Estimates, from a fitted model

For each compound: ML-estimated bulk modulus [GPa]; ML-estimated room-temperature thermal conductivity [W/(cm K)]; ML-estimated energy of formation [eV/atom]; ML-estimated highest optical phonon frequency [cm⁻¹]
Ir0.3Rh0.7: 295 1.43 0.00 230
Pm-3m Al3Sc0.5Ca0.5: 73 0.50 -0.38 330
CoFeSc2O6: 188 0.058 -2.71 680
RuTe4Au: 54 0.0153 -0.22 210
K1.95Rb0.05O: 32.7 0.0232 -1.28 240
In0.48Zr0.52Ru: 197 0.324 -0.52 220
YSe3O9: 36.4 0.0171 -1.48 950
PdScZrHf: 103 0.158 -0.45 220
BaCdSi2S6: 36.9 0.0087 -1.23 590
KHg3Sb12Ru4: 75 0.0288 -0.17 240
SrSe6: 21.6 0.0083 -0.59 250
P6_3mc SiNi4C4: 184 0.161 0.11 1100
ScAg3F6: 58 0.0089 -2.36 530
BaMgS2: 51 0.0181 -2.05 340
In0.37Sn0.63Te: 36.8 0.0083 -0.33 83
O2Sb0.0291Ti0.9709: 203 0.063 -3.23 830